ML estimates for real and hypothetical materials

| Formula | Method | Remark | Result |
|---|---|---|---|
| junction between Si1−xGex (x = 0.5) and Zn0.8125Mg0.1875S0.125Se0.875 on a (001) InP substrate | ML-HSE06+SOC | this method failed a lab check | valence band offset ΔEv (positive if lower in Zn0.8125Mg0.1875S0.125Se0.875) 1.31 eV |
| junction between SrTiO3 and KTaxSb1−xO3 (x = 0.75) on a (001) CaTiO3 substrate | an ML model of a dielectric-dependent hybrid+SOC | this method failed a lab check | conduction band offset ΔEc (positive if lower in SrTiO3) 0.11 eV |